Estimates for ideal, clean interfaces

We ran estimated r²SCAN+rVV10 on LaNi2(111) (Fd-3m) on top of ScSi(001) (Cmcm) and found that its W_sep is 2.05 J/m2.

When NbIr3(100) (Pm-3m) on top of Na3Sb(0001) (P63/mmc) is calculated with estimated r²SCAN+rVV10 (remark: this method failed a lab check: work of separation), the W_sep is 1.69 J/m2.

We ran estimated r²SCAN+rVV10 on MnPt(110) (P4/mmm) on top of LaAlO3(110) (Pm-3m) (remark: this method failed a lab check: work of separation) and found that its W_sep is 1.61 J/m2.

We ran estimated r²SCAN+rVV10 on Bi2Ir2O7(110) (Fd-3m) on top of HfN(100) (Fm-3m) and found that its W_sep is 3.32 J/m2.